β-Al<sub>0.75</sub>In<sub>0.25</sub>GaO<sub>3</sub>/β-Al<sub>1.25</sub>Ga<sub>0.75</sub>O<sub>3</sub> interface on β-Al<sub>0.25</sub>Ga<sub>1.75</sub>O<sub>3</sub>(010)
functional: an ML model of a dielectric-dependent hybrid with spin–orbit coupling
remark: this method failed a lab check
valence band step from β-Al<sub>1.25</sub>Ga<sub>0.75</sub>O<sub>3</sub> to β-Al<sub>0.75</sub>In<sub>0.25</sub>GaO<sub>3</sub>: 0.09 eV

β-Al<sub>1.25</sub>Ga<sub>0.75</sub>O<sub>3</sub>/β-In<sub>0.25</sub>Ga<sub>1.75</sub>O<sub>3</sub> interface on β-Al<sub>1.25</sub>In<sub>0.5</sub>Ga<sub>0.25</sub>O<sub>3</sub>(−201)
functional: an ML model of a dielectric-dependent hybrid with spin–orbit coupling
remark: this method failed a lab check
valence band step from β-In<sub>0.25</sub>Ga<sub>1.75</sub>O<sub>3</sub> to β-Al<sub>1.25</sub>Ga<sub>0.75</sub>O<sub>3</sub>: -0.37 eV

BaHf<sub>0.5</sub>Ti<sub>0.5</sub>O<sub>3</sub>/PbHfO<sub>3</sub> interface on Ba<sub>0.5</sub>Sr<sub>0.5</sub>Zr<sub>0.75</sub>Hf<sub>0.25</sub>O<sub>3</sub>(001)
functional: an ML model of a dielectric-dependent hybrid with spin–orbit coupling
remark: this method failed a lab check
valence band step from PbHfO<sub>3</sub> to BaHf<sub>0.5</sub>Ti<sub>0.5</sub>O<sub>3</sub>: -0.68 eV

PbHf<sub>0.25</sub>Ti<sub>0.75</sub>O<sub>3</sub>/NaSbO<sub>3</sub> interface on KTa<sub>0.5</sub>Sb<sub>0.5</sub>O<sub>3</sub>(001)
functional: an ML model of a dielectric-dependent hybrid with spin–orbit coupling
remark: this method failed a lab check
valence band step from NaSbO<sub>3</sub> to PbHf<sub>0.25</sub>Ti<sub>0.75</sub>O<sub>3</sub>: 1.69 eV

KNbO<sub>3</sub>/PbHf<sub>0.5</sub>Ge<sub>0.5</sub>O<sub>3</sub> interface on CaTiO<sub>3</sub>(001)
functional: an ML model of a dielectric-dependent hybrid with spin–orbit coupling
remark: this method failed a lab check
valence band step from PbHf<sub>0.5</sub>Ge<sub>0.5</sub>O<sub>3</sub> to KNbO<sub>3</sub>: -1.02 eV

PbTiO3/KTa0.25Nb0.75O3 on NdGaO3(001)
functional: an ML model of a dielectric-dependent hybrid with spin–orbit coupling
remark: this method failed a lab check
valence band step from KTa<sub>0.25</sub>Nb<sub>0.75</sub>O<sub>3</sub> to PbTiO<sub>3</sub>: 1.30 eV

β-Al<sub>1.25</sub>In<sub>0.25</sub>Ga<sub>0.5</sub>O<sub>3</sub>/β-AlIn<sub>0.25</sub>Ga<sub>0.75</sub>O<sub>3</sub> interface on β-Ga<sub>2</sub>O<sub>3</sub>(001)
functional: an ML model of a dielectric-dependent hybrid with spin–orbit coupling
remark: this method failed a lab check
valence band step from β-AlIn<sub>0.25</sub>Ga<sub>0.75</sub>O<sub>3</sub> to β-Al<sub>1.25</sub>In<sub>0.25</sub>Ga<sub>0.5</sub>O<sub>3</sub>: -0.08 eV

NaTaO<sub>3</sub>/K<sub>0.5</sub>Na<sub>0.5</sub>TaO<sub>3</sub> interface on NdGaO<sub>3</sub>(001)
functional: an ML model of a dielectric-dependent hybrid with spin–orbit coupling
remark: this method failed a lab check
valence band step from K<sub>0.5</sub>Na<sub>0.5</sub>TaO<sub>3</sub> to NaTaO<sub>3</sub>: -0.16 eV

β-Al<sub>0.25</sub>Ga<sub>1.75</sub>O<sub>3</sub>/β-Al<sub>1.25</sub>In<sub>0.25</sub>Ga<sub>0.5</sub>O<sub>3</sub> interface on β-AlGaO<sub>3</sub>(−201)
functional: an ML model of a dielectric-dependent hybrid with spin–orbit coupling
remark: this method failed a lab check
valence band step from β-Al<sub>1.25</sub>In<sub>0.25</sub>Ga<sub>0.5</sub>O<sub>3</sub> to β-Al<sub>0.25</sub>Ga<sub>1.75</sub>O<sub>3</sub>: 0.04 eV

β-AlIn<sub>0.25</sub>Ga<sub>0.75</sub>O<sub>3</sub>/β-Al<sub>2</sub>S<sub>3</sub> interface on β-Ga<sub>2</sub>O<sub>3</sub>(010)
functional: an ML model of a dielectric-dependent hybrid with spin–orbit coupling
remark: this method failed a lab check
valence band step from β-Al<sub>2</sub>S<sub>3</sub> to β-AlIn<sub>0.25</sub>Ga<sub>0.75</sub>O<sub>3</sub>: -0.22 eV

β-Al<sub>1.25</sub>Ga<sub>0.75</sub>O<sub>3</sub>/β-Al<sub>0.75</sub>Ga<sub>1.25</sub>O<sub>3</sub> interface on β-AlGaO<sub>3</sub>(010)
functional: an ML model of a dielectric-dependent hybrid with spin–orbit coupling
remark: this method failed a lab check
valence band step from β-Al<sub>0.75</sub>Ga<sub>1.25</sub>O<sub>3</sub> to β-Al<sub>1.25</sub>Ga<sub>0.75</sub>O<sub>3</sub>: -0.10 eV

β-AlGaO<sub>3</sub>/β-In<sub>0.25</sub>Ga<sub>1.75</sub>O<sub>3</sub> interface on β-Al<sub>1.25</sub>Ga<sub>0.75</sub>O<sub>3</sub>(010)
functional: an ML model of a dielectric-dependent hybrid with spin–orbit coupling
remark: this method failed a lab check
valence band step from β-In<sub>0.25</sub>Ga<sub>1.75</sub>O<sub>3</sub> to β-AlGaO<sub>3</sub>: -0.04 eV